Within ML-r2SCAN+rVV10, Sc4TeSn3 [#47] is found to have a predicted band gap of 0.00 eV. Dilute-limit Ge incorporation in body-centered tetragonal In was studied in ML-r2SCAN, where its heat of solution from its element equals 0.75 eV. Within ML-r2SCAN with HSE06's shift, glassy strontium silicon oxynitride (Sr0.63Si0.37O1.156N0.143) (remark: a learned potential made the glass; this method failed a lab check) is found to have a predicted Tauc gap of 4.47 eV. Pu(ClO3)4 [P-3m1] was studied in ML-r2SCAN+rVV10, where its predicted band gap equals 1.01 eV. Within ML-r2SCAN, SrCu5Sb3 [#63] is found to have a resistivity at 300 K of 32.8 μΩ cm. Within ML-r2SCAN, Fe3Co12Ru [Pm-3m] is found to have a plasma frequency of 5.58 eV. the Ba0.5Sr0.5Hf0.75Ti0.25O3/KTa0.5Nb0.5O3 heterojunction, strained to PbHf0.5Ti0.5O3 (001) was studied in an ML model of a dielectric-dependent hybrid+SOC (remark: this method failed a lab check), where its hole barrier from the first layer into the second equals -0.28 eV. Within ML-r2SCAN+rVV10 with HSE06 band edges, the matlockite-type PbBrF(001)/orthorhombic AlGaN2(100) [wurtzite (11-20)] heterojunction is found to have a valence offset (film less substrate) of -0.76 eV.